Machine-learning estimates, not calculations

estimated r2SCAN+rVV10 run on P-3m1 Sc2C(0001) on Fd-3m YNi2(110) finished: work of separation = 3 J/m^2
estimated r2SCAN+rVV10 run on Fm-3m Ag(111) on P63/mmc Nb2GaC(0001) finished: work of separation = 3.2 J/m^2
estimated r2SCAN+rVV10 run on HoTl(100) with a LaZn(111) overlayer finished: work of separation = 2.3 J/m^2
estimated r2SCAN+rVV10 run on NbSe₂(0001) with a Pd₂Si(101̄0) overlayer finished: work of separation = 1.2 J/m^2
estimated r2SCAN+rVV10 run on Ta₃B₂(111) with a SrSn(010) overlayer finished: work of separation = 1.7 J/m^2
estimated r2SCAN+rVV10 run on P63/mcm Y5Si3(0001) on P63/mcm Y5Ge3(0001) finished: work of separation = 2.7 J/m^2
estimated r2SCAN+rVV10 run on Cmcm NiB(110) on Pnma PtSi(101) finished: work of separation = 2.7 J/m^2
estimated r2SCAN+rVV10 run on PbSe(110) with a LaRh(010) overlayer (remark: this method failed a lab check: work of separation) finished: work of separation = 1.2 J/m^2
estimated r2SCAN+rVV10 run on MoB₂(101̄4) with a LaRh₂(100) overlayer finished: work of separation = 3.2 J/m^2
estimated r2SCAN+rVV10 run on TaSb₂(201̄) with a Pb(110) overlayer finished: work of separation = 1.1 J/m^2
estimated r2SCAN+rVV10 run on Mo₂C(010) with a Mg(101̄0) overlayer finished: work of separation = 3.1 J/m^2
estimated r2SCAN+rVV10 run on RbTmS₂(101̄1) with a Sm(0001) overlayer (remark: this method failed a lab check: work of separation) finished: work of separation = 1.2 J/m^2
estimated r2SCAN+rVV10 run on Cu₂CdSnS₄(001) with a HgF₂(100) overlayer finished: work of separation = 0.7 J/m^2
estimated r2SCAN+rVV10 run on Pm-3m ScPd3(100) on Im-3m Mo(100) finished: work of separation = 4 J/m^2
estimated r2SCAN+rVV10 run on Ca₂SnO₄(010) with a TlErS₂(0001) overlayer finished: work of separation = 0.5 J/m^2
estimated r2SCAN+rVV10 run on I4/mcm Zr2Si(101) on P6/mmm MgB2(0001) finished: work of separation = 4.7 J/m^2
estimated r2SCAN+rVV10 run on Pm-3m LaMg(110) on R-3c AlF3(11-20) (remark: this method failed a lab check: work of separation) finished: work of separation = 0.9 J/m^2
estimated r2SCAN+rVV10 run on NiAl(110) on MnP-type NiGe(210) (remark: this method has passed no lab check, and failed one on pairs that react) finished: work of separation = 2.3 J/m^2
estimated r2SCAN+rVV10 run on NbIr(100) with a ZrIr₃(100) overlayer finished: work of separation = 5.6 J/m^2
estimated r2SCAN+rVV10 run on P-3m1 Ti2O(01-11) on Pm-3m LaB6(111) finished: work of separation = 2.1 J/m^2
estimated r2SCAN+rVV10 run on Pm-3m TiTc(110) on P4/mmm SrNb4O6(001) finished: work of separation = 1.8 J/m^2
estimated r2SCAN+rVV10 run on PdAs₂(111) with an AlB₂(101̄1) overlayer finished: work of separation = 2.1 J/m^2
estimated r2SCAN+rVV10 run on C2/m Ni3Sn4(100) on Fm-3m ZrC(100) finished: work of separation = 2.6 J/m^2
estimated r2SCAN+rVV10 run on Ti₃AlN(110) with a Ti(101̄0) overlayer finished: work of separation = 4.3 J/m^2